ML estimates for possibly hypothetical materials (not calculations)

Calculations on the Pt(110)–ML antimonene interface with ML-r²SCAN+rVV10 with HSE06 band edges (remark: this method failed a lab check) yield an electron barrier of 0.96 eV.
With ML-r²SCAN+rVV10 with HSE06 band edges, we obtain for monolayer arsenene on Cu(111) (remark: this method failed a lab check) an electron barrier of 0.65 eV.
Calculations on the Ta2Se–ML TiS3 interface with ML-r²SCAN+rVV10 with HSE06 band edges (remark: this method failed a lab check) yield an electron barrier of 0.23 eV.
Calculations on the Mo(100)–ML WSSe (S side down) interface with ML-r²SCAN+rVV10 with HSE06 band edges (remark: this method failed a lab check) yield an electron barrier of 0.61 eV.
With ML-r²SCAN+rVV10 with HSE06 band edges, we obtain for monolayer WSi2N4 on Ni(100) (remark: this method failed a lab check) an electron barrier of 0.42 eV.
Calculations on the HfTe2–ML WS2 interface with ML-r²SCAN+rVV10 with HSE06 band edges (remark: this method failed a lab check) yield an electron barrier of 1.06 eV.
With ML-r²SCAN+rVV10 with HSE06 band edges, we obtain for the WSi2(110)–ML Sb2Te3 interface (remark: this method failed a lab check) an electron barrier of -0.22 eV.
With ML-r²SCAN+rVV10 with HSE06 band edges, we obtain for the VN(100)–ML BiOCl interface (remark: this method failed a lab check) an electron barrier of -0.39 eV.
With ML-r²SCAN+rVV10 with HSE06 band edges, we obtain for the NbN(100)–ML GaTe interface (remark: this method failed a lab check) an electron barrier of 0.28 eV.
With ML-r²SCAN+rVV10 with HSE06 band edges, we obtain for the PdTe2–ML PbI2 interface (remark: this method failed a lab check) an electron barrier of 0.51 eV.
Calculations on the MoSi2(110)–ML PtSe2 interface with ML-r²SCAN+rVV10 with HSE06 band edges (remark: this method failed a lab check) yield an electron barrier of 0.85 eV.
Calculations on monolayer MoTe2 on RuAl(110) with ML-r²SCAN+rVV10 with HSE06 band edges (remark: this method failed a lab check) yield an electron barrier of 0.68 eV.
Calculations on the Ru(0001)–ML WSi2N4 interface with ML-r²SCAN+rVV10 with HSE06 band edges (remark: this method failed a lab check) yield an electron barrier of 0.99 eV.
Calculations on the PdTe2–ML ZrSe3 interface with ML-r²SCAN+rVV10 with HSE06 band edges (remark: this method failed a lab check) yield an electron barrier of 0.41 eV.
Calculations on the NiTe2–ML MoS2 interface with ML-r²SCAN+rVV10 with HSE06 band edges (remark: this method failed a lab check) yield an electron barrier of 0.54 eV.
Calculations on monolayer PtTe2 on Pt(100) with ML-r²SCAN+rVV10 with HSE06 band edges (remark: this method failed a lab check) yield an electron barrier of 1.00 eV.